Properties predicted by machine learning for materials that may not exist (not calculations).

According to ML-r2SCAN, LaCa2H7 (P41212) has a largest longitudinal piezoelectric voltage constant of 1 mV m/N.
According to ML-r2SCAN, Ni4CuZn2 (Immm) has an interband imaginary permittivity ε″ at 2 eV of 16.5.
At the ML-r2SCAN+rVV10 level, AlP6N11 (C2/m) shows a stiffness matrix element C13 of 86 GPa.
According to ML-r2SCAN, Sc6Mo5Pd (Immm) has a visible transmittance T_vis at a film thickness of 10 nm of 26.0 %.
According to ML-r2SCAN+U, Rb2V10Br6O15F3 (P-1) has a stiffness matrix element C44 of 17.5 GPa.
At the ML-r2SCAN level, Mn11GaCo7As (P3m1) shows an optical absorption per unit volume of a small spherical particle in water between 700 and 1350 nm of 4.39 μm²/μm³.
According to ML-r2SCAN, SnAlPd2 (Amm2) has a reflectivity at 633 nm of 61.7 %.
At the ML-r2SCAN+rVV10 level, monoclinic NdSe2(100) covered by hexagonal NdGa2(0001) shows an interface dipole barrier of -1.12 eV.
At the ML-r2SCAN+rVV10 level, RhInTe4 (C2/m) shows a Fermi-level density of states g(EF) in the presence of SOC of 0.346 per eV per atom.
At the ML-r2SCAN+rVV10 and r2SCAN level, Cd8Po3Te3S2 (R3m) shows a stiffness matrix element C13 of 31 GPa.
At the ML-HSE06 level, Cu2CdHf2Se5 (C2221) shows a magnetization M of 0.000 μB per atom.
At the ML-r2SCAN+rVV10 level, trigonal SiO2(10-11) covered by trigonal Ge2As2Te5(0001), lattice match 3 shows a shortest interatomic distance across the interface of 2.21 Å.